Neural-network predictions for real and hypothetical materials (not calculations):

| compound | method | interface dipole [eV] |
|---|---|---|
| orthorhombic CaMnO₃(100) covered by cubic Ag(110) | ML-r²SCAN+rVV10 | -1.85 |
| cubic Si(100) covered by cubic MgAg(111), fit 2 | ML-r²SCAN+rVV10 | -1.03 |